Estimates for ideal, clean interfaces

compound & functional & remark & work of separation [J/m²] \\
\hline
Pm-3m MgAg(110) on Pm-3m SrMg(110) & estimated r2SCAN+rVV10 & - & 1.45 \\
scandium aluminate (001) [Pnma] on an iridium trifluoride (01$\bar{1}$2) [R$\bar{3}$c] substrate & estimated r2SCAN+rVV10 & - & 2.23 \\
P63/mmc Ti2InN(0001) on Fdd2 Sr3As4(010) & estimated r2SCAN+rVV10 & this method failed a lab check: work of separation & 2.98 \\
copper(110) [Fm$\bar{3}$m] on a tantalum oxynitride (100) [P2$_{1}$/c] substrate & estimated r2SCAN+rVV10 & this method failed a lab check: work of separation & 1.29 \\
zinc telluride (100) [F$\bar{4}$3m] on a LiRhO$_{2}$(10$\bar{1}$4) [R$\bar{3}$m] substrate & estimated r2SCAN+rVV10 & - & 1.15 \\
P4/nmm AgLaOS(001) on C2/c Ba2ZnO3(001) & estimated r2SCAN+rVV10 & - & 1.1 \\
copper(111) in contact with TiAl-terminated Ti$_{3}$AlN(111) (antiperovskite type) & estimated r2SCAN+rVV10 & this method has passed no lab check, and failed one on pairs that react & 3.69 \\
Pnma MoO3(100) on I-4 Cu2ZnSnS4(001) & estimated r2SCAN+rVV10 & - & 0.7 \\
P-3m1 MgI2(01-11) on Immm CsO(010) & estimated r2SCAN+rVV10 & - & 0.57 \\
PrPt$_{2}$(110) [Fd$\bar{3}$m] on a molybdenum disulfide (0001) [P6$_{3}$/mmc] substrate & estimated r2SCAN+rVV10 & this method failed a lab check: work of separation & 1.06 \\
copper dialuminide (101) [I4/mcm] on a ZrPtGe(100) [Pnma] substrate & estimated r2SCAN+rVV10 & - & 3.35 \\
lanthanum dihydride (110) [Fm$\bar{3}$m] on a CaGeN$_{2}$(001) [I$\bar{4}$2d] substrate & estimated r2SCAN+rVV10 & this method failed a lab check: work of separation & 2.42 \\
sodium(100) [Im$\bar{3}$m] on a zirconium diboride (10$\bar{1}$1) [P6/mmm] substrate & estimated r2SCAN+rVV10 & - & 1.23 \\
trichromium silicide (111) [Pm$\bar{3}$n] on an yttrium scandate (110) [Pnma] substrate & estimated r2SCAN+rVV10 & this method failed a lab check: work of separation & 1.94 \\
Ta$_{3}$B$_{2}$(100) [P4/mbm] on an indium monotelluride (111) [Fm$\bar{3}$m] substrate & estimated r2SCAN+rVV10 & - & 2.15 \\
LiTa$_{3}$O$_{8}$(110) [C2/c] on a lead fluoride (110) [Fm$\bar{3}$m] substrate & estimated r2SCAN+rVV10 & - & 0.22 \\